These calculated values have been blurred a little, so none is exact

Crystal, System, Method, Remark, Result
hexagonal BN, complex of an empty B lattice site and substitutional N on the B site at nearest-neighbour separation, approximate HSE06, N_B–v_B(+2) may not be converged; N_B(+2) may not be converged; v_B can rearrange into a lower defect, association energy for N_B(+2) + v_B(0) → N_B–v_B(+2) 3.87 eV
cuprite (Cu2O), Cl on O's site next to Zn on Cu's site, approximate HSE06, -, binding energy (positive if they attract) (Fermi level at mid-gap) 0.72 eV
β-Si3N4, B on Si's site next to O on N's site, approximate HSE06, the host may rearrange around O_N(-1), binding energy of the -2 complex -0.22 eV
silicon, nearest-neighbor pair of a vacant Si site and Al substituting for Si, approximate HSE06, -, binding energy associated with Al_Si(-1) + v_Si(+1) → Al_Si–v_Si(0) 1.86 eV